Estimates, from a fitted model

Correction: the ML-estimated melting point of SmSBr (R-3m) is 1363 K.